According to ML-r2SCAN+rVV10 with HSE06 band edges, trigonal Sm2O2S(01-11) with an orthorhombic Bi2MoO6(100) overlayer (remark: 4f levels left out) has a VBO (Bi2MoO6 relative to Sm2O2S) of -1.10 eV. According to ML-r2SCAN+rVV10 with HSE06 band edges, tetragonal PrOI(001) with a cubic Rb2O(110) overlayer (remark: 4f levels left out) has a VBO (Rb2O relative to PrOI) of 3.05 eV. At the ML-r2SCAN+rVV10 with HSE06 band edges level, F-43m AlAs(100) on R-3m Bi2Se3(0001) shows a VBO (AlAs relative to Bi2Se3) of 0.66 eV. According to ML-r2SCAN+rVV10 with HSE06 band edges, orthorhombic InPO4(112) with an orthorhombic Nd2S3(100) overlayer, lattice match 2 (remark: 4f levels left out) has a VBO (Nd2S3 relative to InPO4) of 2.26 eV. At the ML-r2SCAN+rVV10 with HSE06 band edges level, P63/mmc InGaO3(0001) on I-42d CuGaS2(101), fit 2 shows a VBO (InGaO3 relative to CuGaS2) of -2.71 eV. At the ML-r2SCAN+rVV10 with HSE06 band edges level, orthorhombic CsS(010) with an orthorhombic YF3(101) overlayer shows a VBO (YF3 relative to CsS) of -5.98 eV. At the ML-r2SCAN+rVV10 with HSE06 band edges level, orthorhombic P(010) with an orthorhombic InS(010) overlayer shows a VBO (InS relative to P) of -1.78 eV. According to ML-r2SCAN+rVV10 with HSE06 band edges, Fm-3m Li2Se(110) on P3221 SiO2(01-11), fit 2 has a VBO (Li2Se relative to SiO2) of 3.47 eV. According to ML-r2SCAN+rVV10 with HSE06 band edges, wurtzite-derived Zn2PN3(100) with a cubic Na2Se(110) overlayer has a VBO (Na2Se relative to Zn2PN3) of 0.02 eV. According to ML-r2SCAN+rVV10 with HSE06 band edges, tetragonal ZnP2(001) with a monoclinic La2SiO5(100) overlayer has a VBO (La2SiO5 relative to ZnP2) of -2.35 eV. According to ML-r2SCAN+rVV10 with HSE06 band edges, Pnma GeSe(001) on I4/mmm La2O2Te(102), fit 2 has a VBO (GeSe relative to La2O2Te) of -0.09 eV. At the ML-r2SCAN+rVV10 with HSE06 band edges level, P-3m1 BaMg2Sb2(0001) on C2/c ZnSiO3(100), fit 2 shows a VBO (BaMg2Sb2 relative to ZnSiO3) of 3.95 eV. According to ML-r2SCAN+rVV10 with HSE06 band edges, Ia-3d Y3Al5O12(110) on Pnma GeSe(100) has a VBO (Y3Al5O12 relative to GeSe) of -3.16 eV. According to ML-r2SCAN+rVV10 with HSE06 band edges, tetragonal AgAlS2(101) with a layered perovskite Ca3Ti2O7(100) overlayer has a VBO (Ca3Ti2O7 relative to AgAlS2) of -1.24 eV. At the ML-r2SCAN+rVV10 with HSE06 band edges level, tetragonal Ba2ZrO4(001) with an orthorhombic InOF(101) overlayer shows a VBO (InOF relative to Ba2ZrO4) of -1.43 eV. According to ML-r2SCAN+rVV10 with HSE06 band edges, rhombohedral Bi2Te3(0001) with a tetragonal BaCu2O2(100) overlayer has a VBO (BaCu2O2 relative to Bi2Te3) of 0.19 eV. At the ML-r2SCAN+rVV10 with HSE06 band edges level, tetragonal LaCuOSe(102) with a tetragonal LaCuOS(102) overlayer shows a VBO (LaCuOS relative to LaCuOSe) of -0.18 eV. According to ML-r2SCAN+rVV10 with HSE06 band edges, orthorhombic LaAsTe(001) with a cubic SrCl2(111) overlayer has a VBO (SrCl2 relative to LaAsTe) of -4.12 eV. According to ML-r2SCAN+rVV10 with HSE06 band edges, hexagonal GaN(11-20) with an orthorhombic BiTaO4(010) overlayer has a VBO (BiTaO4 relative to GaN) of -1.66 eV. According to ML-r2SCAN+rVV10 with HSE06 band edges, rhombohedral KYS2(10-14) with a cubic BaSnO3(100) overlayer has a VBO (BaSnO3 relative to KYS2) of -1.79 eV. At the ML-r2SCAN+rVV10 with HSE06 band edges level, Pbam Bi2Al4O9(100) on P4mm BaTiO3(110) shows a VBO (Bi2Al4O9 relative to BaTiO3) of 0.38 eV. At the ML-r2SCAN+rVV10 with HSE06 band edges level, tetragonal NiF2(100) with a cubic HgF2(110) overlayer shows a VBO (HgF2 relative to NiF2) of -0.40 eV. At the ML-r2SCAN+rVV10 with HSE06 band edges level, orthorhombic Sb2S3(100) with a TiO2(101) [I41/amd] overlayer shows a VBO (TiO2 relative to Sb2S3) of -2.43 eV. According to ML-r2SCAN+rVV10 with HSE06 band edges, tetragonal Ga2AsP(100) [zincblende (110)] with a cubic pyrochlore Ca2Ta2O7(110) overlayer has a VBO (Ca2Ta2O7 relative to Ga2AsP) of -1.89 eV. At the ML-r2SCAN+rVV10 with HSE06 band edges level, I41/amd HfSiO4(101) on Fm-3m ScN(100) shows a VBO (HfSiO4 relative to ScN) of -3.19 eV. According to ML-r2SCAN+rVV10 with HSE06 band edges, tetragonal ZnSnAs2(100) with a cubic perovskite SrMnO3(100) overlayer, lattice match 2 has a VBO (SrMnO3 relative to ZnSnAs2) of -1.46 eV. At the ML-r2SCAN+rVV10 with HSE06 band edges level, monoclinic ZrSe3(001) with a rhombohedral AgInO2(01-12) overlayer shows a VBO (AgInO2 relative to ZrSe3) of -0.21 eV. At the ML-r2SCAN+rVV10 with HSE06 band edges level, cubic ScPtSb(110) with a trigonal PtS2(0001) overlayer shows a VBO (PtS2 relative to ScPtSb) of -0.86 eV. According to ML-r2SCAN+rVV10 with HSE06 band edges, face-centered cubic Pt(100) with a monoclinic AlGa3N4(010) [wurtzite (11-20)] overlayer has a VBO (AlGa3N4 relative to Pt) of -0.77 eV. At the ML-r2SCAN+rVV10 with HSE06 band edges level, rhombohedral Bi2Te2Se(0001) with a cubic ZrO2(111) overlayer shows a VBO (ZrO2 relative to Bi2Te2Se) of -2.45 eV. According to ML-r2SCAN+rVV10 with HSE06 band edges, cubic InP(110) with a tetragonal AgAlS2(110) overlayer has a VBO (AgAlS2 relative to InP) of -0.80 eV. At the ML-r2SCAN+rVV10 with HSE06 band edges level, tetragonal MnF2(100) with a tetragonal BaTiO3(100) overlayer shows a VBO (BaTiO3 relative to MnF2) of -0.55 eV.